Output of a DFT surrogate for known or invented materials:

ML-r²SCAN run on Al2Ru3Zn in P4/mmm finished: estimated bandgap energy = 0.00 eV
ML-r2SCAN+rVV10 with HSE06 band edges run on P63/mmc Pt2B (0001)/Fd-3m CaGa2O4 (111) interface (remark: this method failed a lab check) finished: n-SBH = 1.98 eV
ML-r2SCAN+rVV10 run on C7H17NO7S in P-1 finished: effective mass of electrons = 1.56 m_0
ML-r2SCAN on a learned potential's paths run on Bi2Ru2O7 in Fd-3m, O migration by the vacancy mechanism, path: the easiest finished: migration energy = 1.22 eV
ML-HSE06 run on a-Ta–Si–Y–O–N (14.4 at.% Ta, 12.7 at.% Si, 7.2 at.% Y, 52.5 at.% O and 13.1 at.% N) (remark: a learned potential made the glass) finished: estimated electronic gap counting tail states = 3.89 eV
ML-r2SCAN with HSE06's shift run on a-Ta–Ga–Bi–O (21.9 at.% Ta, 6.2 at.% Ga, 3.1 at.% Bi and 68.8 at.% O) (remark: a learned potential made the glass; this method failed a lab check) finished: estimated Eg (Tauc) = 4.59 eV
ML-r²SCAN run on Cu3UTe2S2 in Cmm2 finished: static dielectric constant κ = 13.1
ML-r²SCAN run on Rb6CuSi2O8(011) in P-1, from the bulk band edges finished: VBM depth below vacuum = 2.77 eV
ML-r2SCAN+rVV10 run on P-62m SrP (10-10) on P4/mmm TaRu (110) (remark: this method failed a lab check) finished: separation work = 2.69 J m-2
ML-r²SCAN run on a-Si–Al–O–N (30.3 at.% Si, 6.7 at.% Al, 47.9 at.% O and 15.1 at.% N) (remark: a learned potential made the glass) finished: estimated electronic gap counting tail states = 3.99 eV
ML-r²SCAN run on Ti3Si2Sn6GeO18 in R3m finished: shear elastic modulus = 40.6 GPa
ML-r²SCAN run on PtTi4N3 in P42/mnm finished: estimated bandgap energy = 0.00 eV
ML-r2SCAN on a learned potential's paths run on Ta3O in Fm-3m, Ta migration by the interstitial mechanism, path: the easiest finished: migration energy = 0.58 eV
ML-r²SCAN run on CuLa amorphous alloy (atomic ratio Cu:La = 77:23) (remark: a learned potential made the glass) finished: mass density = 7.69 g/cm3
ML-r²SCAN run on CsNaSnSi5As4P2 in P21/m finished: E_f = -0.31 eV per atom
ML-G0W0 with spin-orbit coupling run on TiSn3BNO12 in P-1 finished: estimated bandgap energy = 4.92 eV
an ML model of a learned potential run on a-GeSiS (atomic ratio Ge:Si:S = 40:8:52) finished: mass density = 3.15 g/cm3
ML-r²SCAN run on CaCo2Si3 in I4/mmm finished: bulk resistivity at room temperature = 29.1 μΩ-cm
ML-r²SCAN run on Mg2ZnS3 in Cmc21, temperature: 300 finished: average lattice thermal conductivity κL at 300 K without isotope scattering (Boltzmann transport equation, r2SCAN) = 14.7 W/(m K)
ML-r²SCAN run on Be2Cd5Hg4Te10Se in P-1 finished: ε_elec from r2SCAN = 9.0
ML-r²SCAN run on Th5Ta2InAs5Pd8 in C2 finished: bare plasma frequency ωpl = 1.82 eV
ML-r2SCAN with hybrid band edges run on amorphous Zr0.6Y0.4O1.1N0.47 on GaSb (remark: a learned potential made the glass; this method failed a lab check) finished: conduction band discontinuity (Zr0.6Y0.4O1.1N0.47 relative to GaSb) = 1.48 eV
ML-r2SCAN+U and HSE06 run on Ti2MnO2(PO4)2 in P21/c finished: ε∞ = 3.58
ML-r2SCAN+rVV10 run on PbOBr2 in Pca21 finished: mh* = 2.27 m_0
ML-r2SCAN with HSE06 band edges run on Y3AlO6 in Cmc21, Cl on O's site (remark: further charges may be stable) finished: acceptor ionization energy (-1/0) = 5.38 eV
ML-r2SCAN+rVV10 with HSE06 band edges run on Sr2SnSe4 in Ama2, Sr_Sn center, at the chemical potential limit most favorable to the defect (remark: further charges may be stable) finished: formation energy with the Fermi level at midgap = 2.64 eV
ML-r2SCAN+rVV10, without spin-orbit coupling, over all directions run on Na3CuO2 in P42/mnm finished: effective mass of electrons = 0.81 m_0
ML-r2SCAN with HSE06's shift run on amorphous Si53La31Hf16 oxide (remark: a learned potential made the glass; this method failed a lab check) finished: estimated Eg (Tauc) = 6.27 eV
ML-r²SCAN run on C10H15N3OS in P-1 (remark: without LO-TO splitting) finished: ω_max(Γ) = 3193 cm-1
ML-RPBE run on Cu4Hf3O8(0001) in R-3m finished: RPBE adsorption energy of NH2 = 0.63 eV
ML-r2SCAN+rVV10 run on La2AuInTe5 in Cmc21 finished: shear elastic modulus = 22.5 GPa
ML-r2SCAN+rVV10 run on AlCu2Te4PdPt5S4(102) in I-42m finished: specific surface energy = 0.86 J m-2